crystal & space group & case & method & remark & result \\
\hline
PbBeF6 & R-3 & (2-1-16) surface & ML-r2SCAN meta-GGA & - & surface energy 0.5 J m-2 \\
Rh2SbTe & P-6m2 & (10-11) surface & ML-r2SCAN meta-GGA & - & surface energy 0.8 J m-2 \\
W3HgSn2 & P-3m1 & - & ML-r2SCAN meta-GGA & - & unscreened plasma frequency 3.9 eV \\
Au(111) deposited on B-terminated VB2(0001) & - & - & ML-r2SCAN+rVV10 & this method failed a lab check & ideal work of separation 2.3 J m-2 \\
junction between BaHfxTi1−xO3 (x = 0.75) and SrSnO3 grown on PbHfO3(001) & - & - & an ML model of a dielectric-dependent hybrid + spin-orbit coupling & this method failed a lab check & conduction band discontinuity ΔE_c (positive if higher in SrSnO3) -0.9 eV \\
Cr4Si3 & Pna21 & - & ML-r2SCAN meta-GGA & without LO-TO splitting & ω_max(Γ) 451 cm⁻¹ \\
CaZnF4(001) [I41/a]/ZnTe(110) [F-43m] heterojunction & - & - & ML-r2SCAN+rVV10 with HSE06 band edges & - & valence band discontinuity ΔE_v (positive if higher in CaZnF4) -5.3 eV \\
La8Cu3As8Au & P2/m & - & ML-r2SCAN meta-GGA & - & formation energy -1.4 eV atom⁻¹ \\
HfZrAgAu & P4mm & - & ML-r2SCAN meta-GGA & - & shear elastic modulus 58 GPa \\
K2Sc6NbO12 & C2/m & (31-1) surface & ML-RPBE & - & energy of hydrogen adsorption with the revised Perdew–Burke–Ernzerhof (RPBE) functional -0.2 eV \\
film of Pb(100) [Fm-3m] on MgO2H2(0001) [P-3m1] & - & - & ML-r2SCAN+rVV10 & this method failed a lab check & ideal work of separation 0.3 J m-2 \\
NaSc2PS2 & P-3m1 & - & ML-r2SCAN+rVV10 & - & average lattice thermal conductivity κ_L at 300 K without isotope scattering (Boltzmann transport equation, r2SCAN) 7 W/m-K \\
AgZn/6H-SiC(0001) interface & - & - & ML-r2SCAN with HSE06 band edges & this method failed a lab check & electron injection barrier 1.2 eV \\
LiLaO2 & P21/c & (100) surface, from the bulk band edges & ML-HSE06 hybrid DFT & - & ionization potential 5.5 eV \\
junction between GaAs1−xPx (x = 0.5625) and InxGa1−xP (x = 0.3125) grown on GaAs(001) & - & - & ML-HSE06 + spin-orbit coupling & this method failed a lab check & valence band discontinuity ΔE_v (positive if higher in GaAs0.4375P0.5625) 0.2 eV \\
Au8Al & I4/mmm & - & ML-r2SCAN meta-GGA & - & unscreened plasma frequency 7.3 eV \\
zirconium-gallium glass (72 at.% Zr and 28 at.% Ga) & - & - & ML-r2SCAN meta-GGA & a learned potential made the glass & formation energy relative to the pure elements -0.3 eV atom⁻¹ \\
Ti solute in Cu at 500 K & - & - & ML-r2SCAN meta-GGA & - & free energy of grain boundary segregation -0.5 eV \\
monolayer InSe on Ti(10-10) & - & - & ML-r2SCAN+rVV10 & - & unrelaxed separation energy per unit area 5.3 J m-2 \\
Ti2Pd2InGa & P-6m2 & - & ML-r2SCAN meta-GGA & - & unscreened plasma frequency 3.0 eV \\
crystalline WRu on amorphous Al2O3 & - & - & ML-r2SCAN meta-GGA & a learned potential made the glass & unrelaxed interfacial separation energy per unit area 2.4 J m-2 \\
LuY3O6 & C2 & Al substituting for Lu & ML-r2SCAN with HSE06 band edges & further charges may be stable & E(0/−) - E_VBM 5.3 eV \\
Li2GdHg2S2I5 & Pmma & - & ML-r2SCAN+rVV10 & without LO-TO splitting & ω_max(Γ) 414 cm⁻¹ \\
Ti2VC2 & C2/m & (20-1) surface & ML-r2SCAN meta-GGA & - & surface energy 2.1 J m-2 \\